At the ML-r²SCAN+rVV10 on a learned potential's paths level, Li migration by the vacancy mechanism in Li2TiS3 (P-1) (charge: 2, path: the easiest) shows a migration energy ΔE_m of 0.51 eV.